Estimates, from a fitted model

For each compound: ML-estimated energy gap [electron-volts]; ML-estimated Debye temperature [K]
HfIn2Br6 (P4/mnc) is 2.97 120
Be0.99Eu0.01O is 6.91 1100
Hg0.9Mn0.1S is 1.57 150
Tl2Mg3Te4 is 1.84 150
Tl3AsO3 is 2.22 140
Cs2HgS2H4O2 is 2.95 150
Cd0.54Mg0.46Se is 2.78 210
Cd0.49Sr0.51F2 is 7.58 330
MgVCO5 is 2.46 520
TbBSb2O8 is 3.45 420
SrMgSn0.85Ge0.15Se4 is 2.01 210
Sr2P2MoO9 is 2.28 410
Ag0.2Rb0.8AsSe2 is 1.72 160
MgSiO2 is 4.64 700
Sb2Te0.09S2.91 is 1.58 210
KYbO2 is 4.47 370